Estimates, from a fitted model

# ML-estimated fundamental band gap [eV]; ML-estimated isotropic shear modulus [gigapascals]; ML-estimated coefficient of thermal conductivity [W/(m K)]
CsLiZnS1.92O0.08 3.84 21.4 1.2
La2CdSe4 [Fd-3m] 1.99 18.7 1.5
RbGa2Ag3Te5 1.27 11.2 0.35
SbVS4 1.06 17.5 1.5
Sr5Si8O21 6.73 51 2.6
CsHfPbO3F 3.83 27.6 1.0
Li4NBr 2.74 29.4 2.3
Fe(ClO3)3 3.00 13.2 2.5